Estimates from a network trained on simulations for possibly hypothetical materials:

ML-r2SCAN+rVV10 with HSE06 band edges gives a Gd3GaO6(110)/BiGaO3(010) heterostructure (remark: 4f levels left out) a VBM of Gd3GaO6 relative to BiGaO3 of -0.65 eV.

ML-r2SCAN+rVV10 with HSE06 band edges predicts that a GaGeTe(0001)/InSb(111)A heterostructure has a VBM of GaGeTe relative to InSb of -0.58 eV.

ML-r2SCAN+rVV10 with HSE06 band edges gives a CaPdF6(11-20)/Si(111) heterostructure a VBM of CaPdF6 relative to Si of -2.96 eV.

ML-r2SCAN+rVV10 with HSE06 band edges gives a Ta2O5(111)/Sc2Se3(001) heterostructure, fit 2 a VBM of Ta2O5 relative to Sc2Se3 of -2.99 eV.

ML-r2SCAN+rVV10 with HSE06 band edges gives a CdTe(110)/hexagonal ZnS(0001)A [4H polytype] heterostructure, fit 2 a VBM of CdTe relative to ZnS of 1.11 eV.

ML-r2SCAN+rVV10 with HSE06 band edges predicts that a ZnSe(110)/Ca2V2O7(100) heterostructure, fit 2 has a VBM of ZnSe relative to Ca2V2O7 of 2.91 eV.

ML-r2SCAN+rVV10 with HSE06 band edges predicts that a SrCN2(01-12)/ScPtSb(100) heterostructure, fit 2 has a VBM of SrCN2 relative to ScPtSb of -2.91 eV.

ML-r2SCAN+rVV10 with HSE06 band edges predicts that Fm-3m CdO(100) on P21/c La2SiO5(10-1) has a VBM of CdO relative to La2SiO5 of 0.73 eV.

ML-r2SCAN+rVV10 with HSE06 band edges predicts that an AgLaOS(102)/InAs(110) heterostructure has a VBM of AgLaOS relative to InAs of -0.75 eV.

ML-r2SCAN+rVV10 with HSE06 band edges gives a CaCrO4(100)/tetragonal BaTiO3(110) heterostructure a VBM of CaCrO4 relative to BaTiO3 of -1.49 eV.

ML-r2SCAN+rVV10 with HSE06 band edges predicts that a PbTi3O7(001)/TiS3(001) heterostructure has a VBM of PbTi3O7 relative to TiS3 of -0.72 eV.

ML-r2SCAN+rVV10 with HSE06 band edges predicts that a NiBr2(0001)/4H SiC(11-20) heterostructure has a VBM of NiBr2 relative to SiC of -1.05 eV.

ML-r2SCAN+rVV10 with HSE06 band edges predicts that a CuBSe2(110)/SiC2N4(111) heterostructure has a VBM of CuBSe2 relative to SiC2N4 of 1.77 eV.

ML-r2SCAN+rVV10 with HSE06 band edges gives a NaCl(100)/SrO2H2(001) (P21/c) heterostructure a VBM of NaCl relative to SrO2H2 of -0.59 eV.

ML-r2SCAN+rVV10 with HSE06 band edges predicts that a MgTe2(110)/CuGaSe2(110) heterostructure has a VBM of MgTe2 relative to CuGaSe2 of -0.11 eV.

ML-r2SCAN+rVV10 with HSE06 band edges predicts that a MgF2(100)/CdCN2(01-12) heterostructure has a VBM of MgF2 relative to CdCN2 of -4.76 eV.

ML-r2SCAN+rVV10 with HSE06 band edges predicts that a MgPdF6(0001)/HgSrTe2(100) (P-4m2) [zincblende (110)] heterostructure has a VBM of MgPdF6 relative to HgSrTe2 of -3.66 eV.

ML-r2SCAN+rVV10 with HSE06 band edges predicts that a Cu2GeS3(010)/TiP2S6(100) heterostructure has a VBM of Cu2GeS3 relative to TiP2S6 of 1.31 eV.

ML-r2SCAN+rVV10 with HSE06 band edges predicts that a Rb2PtC2(11-20)/Cs2P3(001) heterostructure has a VBM of Rb2PtC2 relative to Cs2P3 of -0.27 eV.

ML-r2SCAN+rVV10 with HSE06 band edges predicts that I41/amd ScVO4(110) on Pnma BeAl2O4(101) has a VBM of ScVO4 relative to BeAl2O4 of -0.57 eV.

ML-r2SCAN+rVV10 with HSE06 band edges predicts that a Bi2O2Se(112)/Li2Te(111) heterostructure has a VBM of Bi2O2Se relative to Li2Te of -0.48 eV.

ML-r2SCAN+rVV10 with HSE06 band edges gives an InN(10-10)/CuBSe2(103) heterostructure a VBM of InN relative to CuBSe2 of -0.68 eV.

ML-r2SCAN+rVV10 with HSE06 band edges predicts that a CaBr2(010)/CuInTe2(110) heterostructure, fit 2 has a VBM of CaBr2 relative to CuInTe2 of -2.64 eV.

ML-r2SCAN+rVV10 with HSE06 band edges predicts that an OsP2(101)/HgCdO2(100) heterostructure has a VBM of OsP2 relative to HgCdO2 of 1.14 eV.

ML-r2SCAN+rVV10 with HSE06 band edges predicts that a RbTbS2(10-14)/Sc2Se3(001) heterostructure (remark: 4f levels left out) has a VBM of RbTbS2 relative to Sc2Se3 of -0.94 eV.

ML-r2SCAN+rVV10 with HSE06 band edges gives R-3m KBiS2(10-14) on R-3 CaPtF6(01-12) a VBM of KBiS2 relative to CaPtF6 of 3.04 eV.

ML-r2SCAN+rVV10 with HSE06 band edges gives a LiBr(110)/Te2O5(001) heterostructure, fit 2 a VBM of LiBr relative to Te2O5 of 1.51 eV.

ML-r2SCAN+rVV10 with HSE06 band edges predicts that I-4 ZnAl2Se4(001) on I-42d CuGaSe2(110), fit 2 has a VBM of ZnAl2Se4 relative to CuGaSe2 of -0.78 eV.

ML-r2SCAN+rVV10 with HSE06 band edges gives a CdGeAs2(110)/HfO2(011) (Pbca) heterostructure a VBM of CdGeAs2 relative to HfO2 of 3.41 eV.

ML-r2SCAN+rVV10 with HSE06 band edges predicts that a CsICl2(01-12)/InGaSb2(100) [zincblende (110)] heterostructure has a VBM of CsICl2 relative to InGaSb2 of -1.98 eV.

ML-r2SCAN+rVV10 with HSE06 band edges gives a CsBr(110)/BaZnOS(110) heterostructure a VBM of CsBr relative to BaZnOS of -1.94 eV.

ML-r2SCAN+rVV10 with HSE06 band edges gives a ZnGeAs2(101)/GaAs(100) heterostructure a VBM of ZnGeAs2 relative to GaAs of 0.01 eV.